In place of calculations or measurements, all entries below give a machine-learned model's estimate of what the named method would yield. Some random noise has been added.

Turning to Be(0001) on Nb-ended NbB2(0001) (aluminium diboride structure) with 3.4 atoms of Si per square nanometre between them (remark: this method has passed no lab check, and failed one on pairs that react), the estimated r2SCAN+rVV10 work of separation after relaxation amounts to about 2.87 J/m².
Estimated r2SCAN+rVV10 puts the film-substrate work of separation (including relaxation, with the impurity remaining on the surface where it is more stable) for Al-ended V2AlC(0001) (211 MAX structure) coated with Sn(100), with an amount of O equivalent to 0.25 ML at the boundary (remark: this method has passed no lab check, and failed one on pairs that react) at 1.2 J/m².
Estimated r2SCAN relaxed adhesion energy (work per area to split the interface, minimized over which surface keeps the impurity) for Ir(111) on RuO2(110) (rutile structure) with 8.9 atoms/nm² of Ti where the two meet (remark: not checked against measurements): about 3.14 J/m2.
Result for CuPd(110) in contact with rock salt-type VN(001) across an interface containing O at a coverage of 0.25 ML (remark: this method has passed no lab check, and failed one on pairs that react), estimated r2SCAN+rVV10 level, interfacial work of separation: 1.0 J/m2.
For reference, the estimated r2SCAN relaxed work of separation (impurity left on the energetically preferred surface) for the Os(0001)/B-ended aluminium diboride-type ScB2(0001) interface with Al at 2/3 monolayer coverage (remark: not checked against measurements) is about 3.71 J/m².
The work of separation after relaxation for the CuAu(101)/CrB-type TaB(111) interface with F impurities at 1.3e15 cm⁻² (remark: this method has passed no lab check, and failed one on pairs that react), according to estimated r2SCAN+rVV10, is 0.5 J/m².
The estimated r2SCAN+rVV10 functional places the relaxed interfacial work of separation for Ir(001) bonded to Nb2C(01-11) (anti-CdI2 structure) with an amount of H equivalent to 0.92 ML in between (remark: this method has passed no lab check, and failed one on pairs that react) at 3.4 J/m2.
Property: relaxed separation work; system: a film of Rh(001) on A-type sesquioxide-type La2O3(0001) with 8.4e14 atoms/cm² of H at the interface (remark: this method failed a lab check: a work of adhesion's change between two substrates); estimated r2SCAN+rVV10 value: 1.1 J/m2.
In estimated r2SCAN, the relaxed work of separation (cost per unit area of detaching the film, with the impurity on the more favourable face) associated with Au(001) on OsO2(110) (rutile structure) with B at a dose of 6.2e14 cm^-2 where the two meet (remark: not checked against measurements) is 1.80 J/m².
[estimated r2SCAN] The relaxed work of adhesion for CuZn(110) bonded to Fe2P-type Pd2Si(10-11) with O impurities at 8.2e14 cm⁻² in between (remark: not checked against measurements) is 1.2 J/m².
In this work, the work of separation after relaxation for In(101) bonded to VC(001) (rock salt structure) with 2.3e14 C atoms per square centimetre in between (remark: not checked against measurements) at the estimated r2SCAN level is about 0.7 J/m².
The entry for Ba(110) in contact with B-ended aluminium diboride-type VB2(0001) across an interface containing 8.0 atoms of F per square nanometre (remark: not checked against measurements) records the estimated r2SCAN relaxed separation work (lower of the values for leaving the impurity on the film or on the substrate) as about 2.63 J/m2.
When a film of NiAl(110) on N-ended TaN(11-21) (ε-TaN structure) with a sheet density of 7.1e14 Zr atoms per cm² at the interface (remark: not checked against measurements) is treated with estimated r2SCAN, the separation energy per unit area (after relaxation, impurity kept on the side that minimizes the energy) is 2.02 J/m².
We report the estimated r2SCAN relaxed work of separation for Sn(100)/VC(001) (rock salt structure) with F at 1 monolayer coverage between film and substrate (remark: not checked against measurements) as 0.40 J/m².
Question: For In(101)/MoSi-ended A15-type Mo3Si(001) with a sheet density of 1.3e15 B atoms per cm² between film and substrate (remark: this method has passed no lab check, and failed one on pairs that react), what is the impurity-modified work of separation in estimated r2SCAN+rVV10? Answer: about 1.3 J/m2.
Within the estimated r2SCAN+rVV10 approximation, the work of separation for Ti-ended Ti2SC(0001) (211 MAX structure) covered first with F at an areal density of 11.3 nm^-2 and then with Au(111) (remark: this method has passed no lab check, and failed one on pairs that react) takes the value 0.4 J/m2.
What does estimated r2SCAN+rVV10 give for the work of separation (relaxed separated slabs minus the joined interface, per unit area, with the impurity on its preferred side) of Ta(110) deposited over N at 0.83 monolayer coverage on LiYF4(101) (scheelite structure) (remark: this method failed a lab check: a work of adhesion's change between two substrates)? about 0.58 J/m2.
Note that the estimated r2SCAN+rVV10 relaxed separation work (lower of the values for leaving the impurity on the film or on the substrate) for Ta(110) on tetragonal zirconia-type ZrO2(001) with Zr at 7.7 atoms per nm² between them (remark: this method failed a lab check: a work of adhesion's change between two substrates) is 2.8 J/m².
